Task: estimate the ML-PBEsol result for the TiV2(103) surface (I4/mmm, No. 139).
Answer: E_surf 2.37 J m⁻²

Task: estimate the ML-r2SCAN+rVV10 with HSE06 band edges result for the CoCr2O4(110)/SiGe(110) heterointerface, lattice match 2.
Answer: VBO (CoCr2O4 − SiGe) -2.05 eV

Q: What does ML-r2SCAN give for FeGa2Sc6SrTi (Cmm2, No. 35)?
A: The ΔH_f is -0.20 eV atom⁻¹.

Q: What does ML-r2SCAN+rVV10 with HSE06 band edges give for interstitial B in BTe3Tl3 (P2_1/m, No. 11) (remark: further charges may be stable)?
A: The acceptor ionization energy (0/1-) is 0.60 eV.